Sr₃Tm₂Cu₃Bi₄O₁₅ (space group Pnma); ML-HSE06 (remark: 4f levels left out); predicted energy gap: 2.56 eV
Nd2Ti2O7 (space group Fd-3m); ML-HSE06 (remark: 4f levels left out); predicted energy gap: 4.55 eV
Ca₃(VO)₂(PO₄)₄ (space group Fmm2); ML-HSE06; predicted energy gap: 3.26 eV
NiSeAs (space group P3m1); ML-HSE06; predicted energy gap: 0.00 eV
Ag2MgCrRe2B6P12 (space group Cm); ML-HSE06; predicted energy gap: 0.60 eV
cesium titanium sulfide Cs₂Ti₂S₉ (space group R3); ML-HSE06; predicted energy gap: 1.98 eV
Sr3WN4 (space group I4/mmm); ML-HSE06; predicted energy gap: 1.86 eV
C₂₁H₁₅BrN₂S (space group P1̄); ML-HSE06; predicted energy gap: 3.17 eV
barium thorium plutonium oxide Ba₂ThPuO₆ (space group I4/m); ML-HSE06; predicted energy gap: 3.46 eV
Sr₅Si₂P (space group I4/mcm); ML-HSE06; predicted energy gap: 0.00 eV
YMnAlIn₂Se₆ (space group P1); ML-HSE06; predicted energy gap: 1.61 eV
Mg₄W₃Mo₂N₁₀H₂ (space group Cmcm); ML-HSE06; predicted energy gap: 1.32 eV
CaMo4(PO4)4 (space group P1); ML-HSE06; predicted energy gap: 2.82 eV
TiGe₂O₆ (space group Pmn2₁); ML-HSE06; predicted energy gap: 3.51 eV
rubidium titanium tungsten oxide Rb₂TiW₃O₁₂ (space group Cm); an ML model of an optimally tuned hybrid with spin-orbit coupling; predicted energy gap: 4.34 eV
cesium thallium zinc fluoride Cs₂TlZn₂F₇ (space group I4/mmm); ML-HSE06; predicted energy gap: 5.72 eV
CoMoTeO₆ (space group P2₁2₁2); ML-HSE06; predicted energy gap: 3.62 eV
calcium cobalt nitride CaCoN (space group P4/mmm); ML-HSE06; predicted energy gap: 0.43 eV
potassium niobium arsenide K₇NbAs₄ (space group Pmn2₁); ML-HSE06; predicted energy gap: 1.78 eV
Ga₅Sn₄Sb₆AsP₂ (space group P1̄); ML-HSE06; predicted energy gap: 0.38 eV
bismuth gallium sulfide BiGaS₃ (space group P2₁/m); ML-DD-RSH-CAM with spin-orbit coupling; predicted energy gap: 1.91 eV
iridium tin oxide IrSn₂O₆ (space group Cmm2); ML-HSE06; predicted energy gap: 1.31 eV
potassium palladium hafnium fluoride KPdHfF₇ (space group Pnna); ML-HSE06; predicted energy gap: 4.13 eV
Ba₂CuSi₂O₇ (space group P4̄2₁m); ML-HSE06; predicted energy gap: 3.69 eV
Y₂SSe₂ (space group R3̄m); ML-HSE06; predicted energy gap: 2.32 eV
silver palladium oxide Ag₂PdO₃ (space group R32); ML-HSE06; predicted energy gap: 1.33 eV
Ti₆O₉(BO₃)N (space group P6̄); ML-HSE06; predicted energy gap: 3.13 eV
Cs₄Rb₂Mg₉Sn₃Sb₁₂ (space group P2₁); ML-G0W0 with spin-orbit coupling; predicted energy gap: 1.09 eV
Sr₂RhSbO₆ (space group P1); ML-HSE06; predicted energy gap: 2.11 eV
lanthanum platinum oxide LaPtO₃ (space group R3̄c); ML-HSE06; predicted energy gap: 0.00 eV
RbLu2HfZrTlS8 (space group P21/m); ML-HSE06; predicted energy gap: 2.21 eV
Ba18Ga14Bi2Te7As29 (space group I4); ML-HSE06; predicted energy gap: 0.00 eV